Estimates for ideal, clean interfaces

Formula & Method & Remark & Result \\
\hline
Fm-3m Cs2PbCl6(110) covered by I4/mmm CsAuCl3(112) & ML-predicted r²SCAN+rVV10 & - & interface separation energy 0.2 J/m2 \\
P4132 Ta3Al2C(100) covered by Pm-3m TbHg(100) & ML-predicted r²SCAN+rVV10 & - & interface separation energy 3.6 J/m2 \\
I4/mcm W5Si3(101) on R-3c Zr3O(10-11) & ML-predicted r²SCAN+rVV10 & - & interface separation energy 3.8 J/m2 \\
Fm-3m PrH2(110) on Fm-3m Ir2P(110) & ML-predicted r²SCAN+rVV10 & - & interface separation energy 3.3 J/m2 \\
P-3m1 CaMg2N2(10-11) covered by I-42d MgSiAs2(110) & ML-predicted r²SCAN+rVV10 & - & interface separation energy 0.9 J/m2 \\
F-43m CdTe(100) covered by Pm-3m TiRu(100) & ML-predicted r²SCAN+rVV10 & this method failed a lab check: work of separation & interface separation energy 2.3 J/m2 \\
Im-3m Cs(110) covered by P6/mmm CoSn(0001) & ML-predicted r²SCAN+rVV10 & - & interface separation energy 0.9 J/m2 \\
Pbcn V2C(110) covered by C2/m TaSb2(001) & ML-predicted r²SCAN+rVV10 & - & interface separation energy 4.1 J/m2 \\
P6/mmm SrPd5(11-21) on P212121 ZnO2H2(001) & ML-predicted r²SCAN+rVV10 & this method failed a lab check: work of separation & interface separation energy 1.4 J/m2 \\
P63/mmc La(0001) on Fm-3m SrO(100) & ML-predicted r²SCAN+rVV10 & this method failed a lab check: work of separation & interface separation energy 0.9 J/m2 \\
I4/mmm Ca4Bi2O(001) covered by P63/mmc Tm(10-11) & ML-predicted r²SCAN+rVV10 & this method failed a lab check: work of separation & interface separation energy 1.2 J/m2 \\
Zn(0001)–tugarinovite-structured WO2(111) interface & ML-predicted r²SCAN+rVV10 & this method has passed no lab check, and failed one on pairs that react & work of interfacial separation per unit area 0.9 J/m2 \\
Pnma GeS(100) covered by Fm-3m PaN(100) & ML-predicted r²SCAN+rVV10 & this method failed a lab check: work of separation & interface separation energy 1.6 J/m2 \\
Fm-3m PtIn2(110) covered by Cmcm Nb2B3(010) & ML-predicted r²SCAN+rVV10 & - & interface separation energy 3.1 J/m2 \\
P-3m1 Ta2C(01-11) on P6/mmm VB2(10-12) & ML-predicted r²SCAN+rVV10 & - & interface separation energy 4.3 J/m2 \\
P4/nmm BaZrN2(001) covered by I4/m Nb4N5(001) & ML-predicted r²SCAN+rVV10 & this method failed a lab check: work of separation & interface separation energy 1.3 J/m2 \\
I4/mmm Sr4P2O(001) on Fm-3m SrS(100) & ML-predicted r²SCAN+rVV10 & - & interface separation energy 0.5 J/m2 \\
Fm-3m K2Te(110) covered by F-43m ZnSe(100) & ML-predicted r²SCAN+rVV10 & - & interface separation energy 0.7 J/m2 \\
Pnnm CrB4(100) covered by Pbcn Mo2C(010) & ML-predicted r²SCAN+rVV10 & - & interface separation energy 5.7 J/m2 \\
Fm-3m NaCl(100) covered by Fm-3m NiSi2(110) & ML-predicted r²SCAN+rVV10 & this method failed a lab check: work of separation & interface separation energy 0.3 J/m2 \\
K(110) on NbN(110) (rock salt structure) & ML-predicted r²SCAN+rVV10 & this method has passed no lab check, and failed one on pairs that react & work of interfacial separation per unit area 1.2 J/m2 \\
I4/mmm WSi2(110) covered by Pm-3m TiTc(111) & ML-predicted r²SCAN+rVV10 & - & interface separation energy 5.1 J/m2 \\
Fm-3m KH(100) covered by I41/a SrMoO4(001) & ML-predicted r²SCAN+rVV10 & - & interface separation energy 0.5 J/m2 \\
V(110)–N-terminated ε-Fe2N-structured Ta2N(11−21) interface & ML-predicted r²SCAN+rVV10 & this method has passed no lab check, and failed one on pairs that react & work of interfacial separation per unit area 4.5 J/m2 \\
Fm-3m RbBr(110) covered by Im-3m Ir3Ge7(110) & ML-predicted r²SCAN+rVV10 & this method failed a lab check: work of separation & interface separation energy 0.5 J/m2 \\
P-6m2 NbN(10-12) on P6/mmm YSi2(11-20) & ML-predicted r²SCAN+rVV10 & - & interface separation energy 2.7 J/m2 \\
Pm-3m TiTc(110) covered by Imm2 Cu2GeTe3(010) & ML-predicted r²SCAN+rVV10 & - & interface separation energy 2.2 J/m2 \\
I4/mcm Ta2Si(101) covered by Fd-3m MgCu2(100) & ML-predicted r²SCAN+rVV10 & - & interface separation energy 3.2 J/m2 \\
Pm-3m LaMg(100) on Fd-3m ZnGa2O4(100) & ML-predicted r²SCAN+rVV10 & this method failed a lab check: work of separation & interface separation energy 4.1 J/m2 \\
C2/m PaOBr3(10-1) covered by Fm-3m MnSe(100) & ML-predicted r²SCAN+rVV10 & - & interface separation energy 0.4 J/m2 \\
I-42d ZnCN2(110) covered by P4/mbm Mo3B2(110) & ML-predicted r²SCAN+rVV10 & this method failed a lab check: work of separation & interface separation energy 1.5 J/m2 \\
I4/mmm Ba4As2O(101) on P-3c1 Mg4Ta2O9(0001) & ML-predicted r²SCAN+rVV10 & - & interface separation energy 1.1 J/m2 \\